# Values estimated by a neural network for real and hypothetical materials (not simulated directly)

When a (11-20)-oriented LaLiTeS surface (space group R-3m) is calculated with ML-r2SCAN+rVV10, the predicted E_gap at the surface is 2.22 eV.
When a (101)-oriented WS₃ surface (space group P4/nmm) is calculated with ML-r²SCAN, the predicted E_gap at the surface is 0.07 eV.
We ran ML-r2SCAN+rVV10 on a (105)-oriented ordered Mg₀.₄Hg₀.₂Zn₀.₄S surface (space group I-4m2) and found that its predicted E_gap at the surface is 2.00 eV.
We ran ML-r²SCAN on a (101)-oriented stannite Ag₂ZnGeS₄ surface and found that its predicted E_gap at the surface is 1.08 eV.
When the (101) surface of SrB2S4 (space group I4/m) is calculated with ML-r²SCAN, the predicted E_gap at the surface is 2.61 eV.
When a (1-10)-oriented Te₂O₃Cl₂ surface (space group P-1) is calculated with ML-r2SCAN+rVV10, the predicted E_gap at the surface is 3.15 eV.
When the (210) surface of Ca3BiN (space group Pm-3m) is calculated with ML-r2SCAN+rVV10, the predicted E_gap at the surface is 0.45 eV.
When the (001) surface of NaSe2 (space group P21/c) is calculated with ML-r²SCAN, the predicted E_gap at the surface is 1.02 eV.
We ran ML-r²SCAN on the (22-49) surface of Y3SbO6 (space group R-3) and found that its predicted E_gap at the surface is 1.96 eV.
When a (100)-oriented SeO₂ surface (space group C2/c) is calculated with ML-r2SCAN+rVV10, the predicted E_gap at the surface is 3.59 eV.
When the (0001) surface of Ra3V2Se8 (space group R-3m) is calculated with ML-r2SCAN+rVV10, the predicted E_gap at the surface is 1.20 eV.
When the (102) surface of AgInS2 (space group I-42d) is calculated with ML-r²SCAN, the predicted E_gap at the surface is 0.75 eV.
We ran ML-r²SCAN on a (110)-oriented Li₂SrC₃ surface (space group I4/mmm) and found that its predicted E_gap at the surface is 1.29 eV.
We ran ML-r2SCAN+U on the (20-1) surface of Rb2Co3O4 (space group C2/c) and found that its predicted E_gap at the surface is 1.45 eV.
We ran ML-r2SCAN+rVV10 on a (101)-oriented Rb₂CaCl₄ surface (space group I4/mmm) and found that its predicted E_gap at the surface is 5.39 eV.
When the (110) surface of MgGeSb2 (space group I-42d) is calculated with ML-r2SCAN+rVV10, the predicted E_gap at the surface is 0.44 eV.
When a (001)-oriented SbSF surface (space group Pnma) is calculated with ML-r2SCAN+rVV10, the predicted E_gap at the surface is 2.04 eV.
We ran ML-r²SCAN on the (001) surface of BaTeO4 (space group Pbcn) and found that its predicted E_gap at the surface is 3.02 eV.
When a (0001)-oriented Cu(NO₃)₂ surface (space group R-3) is calculated with ML-r²SCAN, the predicted E_gap at the surface is 1.15 eV.
We ran ML-r²SCAN on a (110)-oriented Y₂(CN₂)₃ surface (space group C2/m) and found that its predicted E_gap at the surface is 2.64 eV.
We ran ML-r2SCAN+U on a (10-4)-oriented Mn₃(VO₄)₂ surface (space group P2₁/c) and found that its predicted E_gap at the surface is 1.90 eV.
We ran ML-r²SCAN on a (101)-oriented Cd₂NbSbO₇ surface (space group P4₁22) and found that its predicted E_gap at the surface is 2.08 eV.
We ran ML-r²SCAN on the (100) surface of SiS2 (space group P21/c) and found that its predicted E_gap at the surface is 3.08 eV.
We ran ML-r²SCAN on a (001)-oriented C₂H₄ONF surface (space group P-1) and found that its predicted E_gap at the surface is 4.94 eV.
When a (110)-oriented ordered Mg₀.₅Zn₀.₂₅Cd₀.₂₅Te surface (space group I-42d) is calculated with ML-r2SCAN+rVV10, the predicted E_gap at the surface is 2.19 eV.
We ran ML-r2SCAN+U on a (100)-oriented InGeO₄ surface (space group P2₁/c) and found that its predicted E_gap at the surface is 1.48 eV.
When a (001)-oriented Mg₂MoO₄ surface (space group Pbca) is calculated with ML-r2SCAN+U, the predicted E_gap at the surface is 1.45 eV.
When a (100)-oriented Ba₅CoSn₂S₂O₅ surface (space group Cmc2₁) is calculated with ML-r²SCAN, the predicted E_gap at the surface is 0.74 eV.
We ran ML-r2SCAN+rVV10 on the (10-1) surface of Zr7Cd4SeS17 (space group P-1) and found that its predicted E_gap at the surface is 1.06 eV.
We ran ML-r²SCAN on a (100)-oriented Cs₂AuBi surface (space group P4₂/m) and found that its predicted E_gap at the surface is 0.88 eV.
When the (001) surface of Al3GaAgBS8 (space group P-42m) is calculated with ML-r²SCAN, the predicted E_gap at the surface is 2.27 eV.
We ran ML-r²SCAN on a (100)-oriented LaGaTiO₅ surface (space group C2/c) and found that its predicted E_gap at the surface is 3.06 eV.